Approximate values: calculated results with some random noise added.

With the approximate r2SCAN meta-GGA functional, the E_seg (relative to bulk GaAs) for In_Al or In_Ga at the AlAs/GaAs(001) interface (0.78×10¹⁴/cm²) works out to about -0.13 eV.
We consider the AlSb0.3125P0.6875/GaAs heterojunction on GaAs(001), for which the approximate HSE06 + spin-orbit coupling valence band offset (first layer relative to the second layer) is about -0.06 eV.
In this work, the complex binding energy (Fermi energy at the conduction band edge, energy cost of separating the pair) for Se-site Cl paired with Se-site Cl in 2H-tungsten diselenide (P6_3/mmc, #194) at the approximate HSE06 hybrid DFT level is 0.39 eV.
Here the ΔE_seg (bulk reference) for a-Ti0.50(Si,Ge)0.50/Si0.5Ge0.5 interface model 1 with As_Ge in plane 3 (site 3, first shell of 2 Ge and 2 Si) is given by approximate r2SCAN (VASP, relaxed) as -0.49 eV.
For a film of ε-GaSe (0001) on rhombohedral MoS2 (0001), the conduction band offset (film relative to the substrate) expected from approximate r2SCAN+rVV10 with HSE06 band edges is 0.4 eV.
For the upper-bound migration barrier for 3D percolation of interstitial S (S_i) diffusion in β-gallium oxide (C2/m, #12, q = 0), approximate r2SCAN meta-GGA yields 2.95 eV.
When Y-site Ge paired with Y-site Ca in cubic yttrium oxide (Ia-3, #206) (remark: some electrons of Ca_Y–Ge_Y(-3) may be the host's own) is treated with approximate HSE06 hybrid DFT, the (2−/3−) defect level below the bottom of the conduction band is about 0.2 eV.
When interstitial As (As_i) diffusion in rhombohedral lithium tantalate (R3c, #161, q = +5) (remark: The lowest form's or the saddle's largest moves, in the smaller cell and then in HSE06, add up to over 0.8 Å, so HSE06's value is less sure) is treated with approximate r2SCAN meta-GGA, the 3D migration barrier is 3.3 eV.
When As on Si's site next to C on Si's site in α-quartz SiO2 (P3221) is treated with approximate HSE06 hybrid DFT, the complex binding energy (neutral pair from neutral constituents, energy cost of separating the pair) is -0.02 eV.
The (3+/2+) defect level above the top of the valence band obtained with approximate PBE0 for Si on Y's site next to Zr on Y's site in cubic Y2O3 (Ia-3) is about 0.69 eV.
The table lists the approximate r2SCAN+rVV10 with HSE06 band edges conduction band offset (film relative to the substrate) for a film of ZnSnSb2 (110) on ScNiBi (110) as about -0.3 eV.
